Surrogate-model predictions for real and hypothetical materials

| crystal | symmetry | case | theory | remark | (0/1+) thermodynamic transition level above the valence band edge [eV] |
|---|---|---|---|---|---|
| MgCd7O8 | P3m1 | Pb on Cd's site | ML-HSE06 hybrid DFT | further charges may be stable | 1.27 |
| HAs2PO6 | P21/c | point defect V_O | ML-r²SCAN with HSE06 band edges | further charges may be stable | 1.89 |
| BaBi2B4O10 | P21/c | point defect Sn_Bi | ML-HSE06 hybrid DFT | further charges may be stable | 2.04 |
| Ba4V6O19 | I23 | point defect Si_V | ML-r²SCAN with HSE06 band edges | further charges may be stable | 0.90 |
| GaAlAs2 | R3m | point defect Si_Ga | ML-r²SCAN with HSE06 band edges | further charges may be stable | 1.72 |
| Mg2SiMoW2S10 | C2 | Cl on S's site | ML-HSE06 hybrid DFT | further charges may be stable | 1.05 |
| SiAs2 | P43212 | As vacancy | ML-r²SCAN with HSE06 band edges | further charges may be stable | 0.39 |
| SrS | Fm-3m | point defect Cl_S | ML-HSE06 hybrid DFT | further charges may be stable | 3.45 |
| Mo2Se3S | P3m1 | point defect Cl_S | ML-HSE06 hybrid DFT | further charges may be stable | 0.90 |
| Al2Se3 | Cc | P on Se's site | ML-r²SCAN with HSE06 band edges | further charges may be stable | 0.25 |
| Sr9LaSc2P9 | P1 | point defect V_P | ML-r²SCAN+rVV10 with HSE06 band edges | further charges may be stable | 1.61 |
| Ba2Ge | Pnma | point defect Ge_i | ML-HSE06 hybrid DFT | further charges may be stable | 0.20 |